Machine-learning estimates, not calculations

We ran estimated HSE06 on a pair made of a Na-on-Ga substitution and a Mg-on-Ga substitution in CuAu-I ordered InGaAs2 (atomically ordered alloy) and found that its association energy (neutral pair from neutral constituents, energy cost of separating the pair) is 0.23 eV.
When a pair made of a C interstitial defect and a Ti-on-Sn substitution in rutile stannic oxide is calculated with ML-HSE06, the association energy (Ti_Sn⁰ + C_i⁰ → (Ti_Sn-C_i)⁰, energy cost of separating the pair) is 0.78 eV.
When a pair made of a N-on-O substitution and an In-on-Zr substitution in monoclinic zirconium oxide in P21/c, #14 is calculated with ML-predicted HSE06, the association energy (In_Zr⁺ + N_O⁵⁺ → (In_Zr-N_O)⁶⁺, energy cost of separating the pair) is 1.26 eV.
We ran estimated HSE06 on B on La's site next to Y on La's site in hexagonal La2O3 in P-3m1 and found that its association energy (B_La²⁻ + Y_La⁰ → (B_La-Y_La)²⁻, energy cost of separating the pair) is 0.18 eV.